formula	space group	case	functional	mean lattice thermal conductivity with one isotope of each element at 300 K by the Boltzmann equation in r2SCAN [W/(m K)]
Sc6Ge20TeP24Pt7	No. 5	-	ML-r2SCAN+rVV10	2.90
Ac2ZnBiH5	No. 12	temperature: 300	ML-r²SCAN	2.75